Estimated by a model fitted to DFT

cubic KH(110) on monoclinic Ca$_{3}$WO$_{6}$(001) / surrogate r2SCAN+rVV10 / W$_{sep}$ 0.79 J/m2
orthorhombic Cu$_{2}$GeTe$_{3}$(121) on tetragonal TiAl(101) / surrogate r2SCAN+rVV10 / W$_{sep}$ 2 J/m2
LaAlO$_{3}$(11$\bar{2}$0) (rhombohedral perovskite structure) covered by Mo(110) / surrogate r2SCAN+rVV10 (remark: this method failed a lab check: a work of adhesion's change between two substrates) / W$_{sep}$ 1.87 J/m2
cubic Ti$_{3}$AlC(100) on rhombohedral NaHF$_{2}$(01$\bar{1}$2) / surrogate r2SCAN+rVV10 (remark: this method failed a lab check: work of separation) / W$_{sep}$ 0.75 J/m2
cubic PrCd(111) on cubic KMgF$_{3}$(100) / surrogate r2SCAN+rVV10 (remark: this method failed a lab check: work of separation) / W$_{sep}$ 0.72 J/m2
hexagonal InN(11$\bar{2}$0) on orthorhombic BaZnF$_{4}$(010) / surrogate r2SCAN+rVV10 / W$_{sep}$ 0.55 J/m2
tetragonal Mo$_{2}$N(100) on cubic Cr(110) / surrogate r2SCAN+rVV10 / W$_{sep}$ 4.03 J/m2
P-31c Ti6O(10-10) on P6/mmm YCo5(10-10) / surrogate r2SCAN+rVV10 / W$_{sep}$ 5.16 J/m2
cubic YSe(100) on tetragonal Pb$_{2}$ZrTiO$_{6}$(110) [perovskite (100)] / surrogate r2SCAN+rVV10 (remark: this method failed a lab check: work of separation) / W$_{sep}$ 2.14 J/m2
NiSi$_{2}$(111) (fluorite structure) covered by Na(110) / surrogate r2SCAN+rVV10 (remark: this method has passed no lab check, and failed one on pairs that react) / W$_{sep}$ 1.46 J/m2
rhombohedral B$_{13}$C$_{2}$(01$\bar{1}$5) on orthorhombic BaSiO$_{3}$(001) / surrogate r2SCAN+rVV10 (remark: this method failed a lab check: work of separation) / W$_{sep}$ 1.21 J/m2
C2/m TaSb2(10-1) on P63/mmc LiO(10-10) / surrogate r2SCAN+rVV10 (remark: this method failed a lab check: work of separation) / W$_{sep}$ 0.53 J/m2